Task: estimate the ML-HSE06 with spin–orbit coupling result for the GaAs₁₋ₓSbₓ (x = 0.5)/GaAs₁₋ₓSbₓ (x = 0.375) heterojunction (substrate: GaAs(001)) (remark: this method failed a lab check).
Answer: valence-band edge of GaAs₀.₅Sb₀.₅ above that of GaAs₀.₆₂₅Sb₀.₃₇₅ 0.09 eV

Task: estimate the ML-HSE06 with spin–orbit coupling result for the GaP₁₋ₓSbₓ (x = 0.3125)/In₀.₅Al₀.₅As₀.₅Sb₀.₅ heterojunction (substrate: GaSb(110)) (remark: this method failed a lab check).
Answer: valence-band edge of GaP₀.₆₈₇₅Sb₀.₃₁₂₅ above that of In₀.₅Al₀.₅As₀.₅Sb₀.₅ 0.27 eV

Task: estimate the ML-HSE06 with spin–orbit coupling result for the InAs₁₋ₓPₓ (x = 0.1875)/In₀.₅Al₀.₁₈₇₅Ga₀.₃₁₂₅As heterojunction (substrate: InP(001)) (remark: this method failed a lab check).
Answer: valence-band edge of InAs₀.₈₁₂₅P₀.₁₈₇₅ above that of In₀.₅Al₀.₁₈₇₅Ga₀.₃₁₂₅As 0.15 eV

Q: What does ML-HSE06 with spin–orbit coupling give for the InₓGa₁₋ₓSb (x = 0.25)/InₓAl₁₋ₓSb (x = 0.1875) heterojunction (substrate: GaSb(001)) (remark: this method failed a lab check)?
A: The valence-band edge of In₀.₂₅Ga₀.₇₅Sb above that of In₀.₁₈₇₅Al₀.₈₁₂₅Sb is 0.37 eV.

Q: What does ML-HSE06 with spin–orbit coupling give for the InAs/In₀.₅Al₀.₁₈₇₅Ga₀.₃₁₂₅P heterojunction (substrate: In₀.₁₂₅Al₀.₈₇₅Sb(001)) (remark: this method failed a lab check)?
A: The valence-band edge of InAs above that of In₀.₅Al₀.₁₈₇₅Ga₀.₃₁₂₅P is 0.10 eV.

Q: What does ML-HSE06 with spin–orbit coupling give for CdS/In0.625Al0.375As on In0.75Al0.25As(001) (remark: this method failed a lab check)?
A: The valence-band edge of CdS above that of In₀.₆₂₅Al₀.₃₇₅As is -1.15 eV.

Q: What does ML-HSE06 with spin–orbit coupling give for the InₓGa₁₋ₓP (x = 0.1875)/AlₓGa₁₋ₓAs (x = 0.8125) heterojunction (substrate: AlAs₀.₄₃₇₅P₀.₅₆₂₅(001)) (remark: this method failed a lab check)?
A: The valence-band edge of In₀.₁₈₇₅Ga₀.₈₁₂₅P above that of Al₀.₈₁₂₅Ga₀.₁₈₇₅As is -0.08 eV.

Task: estimate the ML-HSE06 with spin–orbit coupling result for the InP/In₀.₇₅Ga₀.₂₅As₀.₆₂₅Sb₀.₃₇₅ heterojunction (substrate: InAs(110)) (remark: this method failed a lab check).
Answer: valence-band edge of InP above that of In₀.₇₅Ga₀.₂₅As₀.₆₂₅Sb₀.₃₇₅ -0.65 eV

Q: What does ML-HSE06 with spin–orbit coupling give for the InₓGa₁₋ₓAs (x = 0.375)/AlAs₁₋ₓSbₓ (x = 0.3125) heterojunction (substrate: GaAs(001)) (remark: this method failed a lab check)?
A: The valence-band edge of In₀.₃₇₅Ga₀.₆₂₅As above that of AlAs₀.₆₈₇₅Sb₀.₃₁₂₅ is 0.10 eV.

Q: What does ML-HSE06 with spin–orbit coupling give for the In₀.₀₆₂₅Al₀.₈₁₂₅Ga₀.₁₂₅N/InₓAl₁₋ₓN (x = 0.3125) heterojunction (substrate: GaN(0001)) (remark: this method failed a lab check)?
A: The valence-band edge of In₀.₀₆₂₅Al₀.₈₁₂₅Ga₀.₁₂₅N above that of In₀.₃₁₂₅Al₀.₆₈₇₅N is -0.46 eV.

Task: estimate the ML-HSE06 with spin–orbit coupling result for In0.25Ga0.75As0.0625P0.9375/Al0.375Ga0.625As0.6875P0.3125 on Si0.03Ge0.97(001) (remark: this method failed a lab check).
Answer: valence-band edge of In₀.₂₅Ga₀.₇₅As₀.₀₆₂₅P₀.₉₃₇₅ above that of Al₀.₃₇₅Ga₀.₆₂₅As₀.₆₈₇₅P₀.₃₁₂₅ -0.05 eV

Task: estimate the ML-HSE06 with spin–orbit coupling result for the HgₓMg₁₋ₓS (x = 0.125)/InₓGa₁₋ₓAs (x = 0.125) heterojunction (substrate: InP(110)) (remark: this method failed a lab check).
Answer: valence-band edge of Hg₀.₁₂₅Mg₀.₈₇₅S above that of In₀.₁₂₅Ga₀.₈₇₅As -1.94 eV